These calculated values have been blurred a little, so none is exact.

The approximate r²SCAN data give the E_b for Cd_In^{-1} + Va_P^{+1} ⇌ (Cd_In–Va_P)^{0} (positive = bound) for a vacancy–Cd defect pair (Va_P–Cd_In) in indium phosphide as 0.33 eV.
Density functional theory with approximate r²SCAN puts the E_b for Ge_Al^{+1} + Mg_Al^{-1} ⇌ (Ge_Al–Mg_Al)^{0} (positive = bound) for a Mg–Ge defect pair (Mg_Al–Ge_Al) in sapphire (alumina) at 0.3 eV.
Q: What is the approximate HSE06 E_b for P_C^{+1} + Si_C^{0} ⇌ (P_C–Si_C)^{+1} (positive = bound) for a Si–P defect pair (Si_C–P_C) in diamond (carbon)? A: -1.96 eV.
This section concerns a H–S defect pair (H_i–S_N) in cubic boron nitride (F-43m, no. 216), whose E_b for S_N^{+1} + H_i^{-1} ⇌ (S_N–H_i)^{0} (positive = bound) in approximate HSE06 is 1.64 eV.
